Estimates, from a fitted model

Columns: ML-estimated thermal conductivity [W/m·K]; ML-estimated volume per atom [Å³/atom]; ML-estimated Young's modulus [GPa]
LiDyTl₂SnSe₅ is 0.484 27 42.0
magnesium germanium diarsenide (I4̄2d) is 8.3 24 71
MgCd₄Te₅ is 1.95 33 35.9
Sr₃Sn₂As₄ is 1.30 29 66
CaV2TeS8 (P-1) is 1.30 23 36.4
LiTl3Se2 (P21/c) is 0.55 27 26.3
P₃H₂₄PdI₂N₁₃ is 2.48 11.2 20.5
Zr4GeTe4 is 2.45 25 95
NaFe(IO₃)₄ is 1.50 14.7 55
MoWO₄ is 13.5 11.1 277
Tl₃SbO₃ is 0.82 21 25.6
Al₀.₉₅Ga₀.₀₅N is 43.0 10.5 313
MgSi₀.₈₅Ti₀.₁₅N₂Ca₀.₀₂O₀.₀₃ is 8.6 11.1 237
CrSiSe₀.₈Te₂.₂ is 1.10 26 47.6
Nb₆Zn₃IrSe₂₀ is 1.71 22 60
SrSbS₃ is 0.83 26 47.2